PMoO4 (space group #155), at 300 K; ML-r2SCAN+U; κph with boundary scattering for 100 nm grains 6.0 W m-1 K-1
SnTiSr2O6 (space group #225), at 300 K; ML-r2SCAN; κph with boundary scattering for 100 nm grains 4.5 W m-1 K-1
MgCl2O4 (space group #68), at 300 K; ML-r2SCAN+rVV10; κph with boundary scattering for 100 nm grains 4.31 W m-1 K-1
RaTi4P6O24 (space group #148), at 300 K; ML-r2SCAN; κph with boundary scattering for 100 nm grains 1.74 W m-1 K-1